Machine-learning estimates, not calculations

At the estimated HSE06 level, a Si antisite on the C site adjacent to the Li interstitial (Si_{C}–Liᵢ) in 4H-SiC shows a binding energy of the complex (positive = bound) for Fermi energy at the conduction band edge of 0.52 eV.
At the ML-estimated HSE06 level, Ag on Hf's site next to Ti on Hf's site in monoclinic HfO2 (P21/c) shows a binding energy of the complex (positive = bound) for Ag_{Hf}• + Ti_{Hf}× → (Ag_{Hf}-Ti_{Hf})• of 0.28 eV.
According to estimated HSE06, Sn at the Al position adjacent to an O interstitial (Sn_{Al}–Oᵢ) in α-Al₂O₃ (No. 167) has a binding energy of the complex (positive = bound) for Fermi energy at the valence band edge of -0.44 eV.